{"formula": "Hf3Zr4Sc3Ga2Pd4", "sg": "P4/mmm", "xc": "ML-r2SCAN", "elastic constant (C13) [GPa]": 93}
{"formula": "PdEuP", "sg": "P63/mmc", "xc": "ML-r2SCAN", "absorption of a small sphere in water (700 to 1350 nm) [μm²/μm³]": 7.79}